Surrogate-model predictions

Formula & Symmetry & Case & Theory & Remark & Result \\
\hline
monoclinic HfO2 & P21/c & cobalt-niobium pair (Co_{i}–Nb_{Hf}) & ML-estimated HSE06 hybrid DFT & shallow levels aren't counted & transition level above valence band (+3/+2) 2.46 eV \\
C & Fd-3m & pair made of vanadium in an interstitial position and the carbon self-interstitial & ML-predicted HSE06 hybrid DFT & shallow levels aren't counted & transition level above valence band (0/-1) 4.28 eV \\
β-Si3N4 & - & hydrogen-phosphorus pair (H_{i}–P_{N}) & surrogate HSE06 hybrid DFT & shallow levels aren't counted & transition level above valence band (+1/-1) 3.29 eV \\
4H-SiC & P63mc & fluorine-aluminum pair (F_{i}–Al_{Si}) & surrogate HSE06 hybrid DFT & shallow levels aren't counted & transition level above valence band (0/-2) 1.59 eV \\